ML-DFT-r2SCAN gives orthorhombic Tl$_4$RhTa$_3$O$_{14}$ [Pmma] a rigidity modulus of 88 GPa. ML-DFT-r2SCAN predicts that La solute in Co at 500 K has a grain boundary segregation free energy of -1.98 eV. ML-DFT-r2SCAN gives the (101) surface of Y11Ge10 [I4/mmm] a surface energy of 1.15 J/m^2. ML-r2SCAN+rVV10 gives Zr3GaN [Cmcm] an ω$_p$ of 3.85 eV. ML-DFT-r2SCAN gives the YSe/Ga$_2$AsP(110) metal-semiconductor junction an interface energy of 0.08 J/m^2. ML-DFT-r2SCAN predicts that cubic Nb$_3$CoAl$_2$C [Fd$\bar{3}$m] has an incompressibility of 207 GPa. ML-r2SCAN+rVV10 with HSE06 band edges predicts that a NiAl(110) coating on rutile-structured ZnF$_2$(110) has an electron Schottky barrier of 1.21 eV. ML-r2SCAN+rVV10 gives BaPd(PO4)2 [R-3] a predicted electronic band gap of 1.93 eV. ML-r2SCAN+rVV10 gives 1L-GeS supported on Bi(0001) an unrelaxed interfacial cleavage energy of 0.36 J/m^2. ML-r2SCAN+rVV10 with HSE06 band edges gives TiSi$_2$(001) (Cmcm)/orthorhombic Ca$_3$GeO(001) (remark: this method failed a lab check) an electron Schottky barrier of 0.82 eV. ML-DFT-r2SCAN predicts that monoclinic KNaAc$_{14}$Si$_2$Ge$_2$O$_{31}$ [P2$_1$] has a rigidity modulus of 45.2 GPa. an ML model of a dielectric-dependent hybrid + SOC predicts that the interface of CaZrO$_3$ with K$_{0.5}$Na$_{0.5}$NbO$_3$, pseudomorphic on LaScO$_3$(001) (remark: this method failed a lab check) has a conduction band discontinuity ΔE$_c$ (positive if higher in the second layer) of -2.61 eV.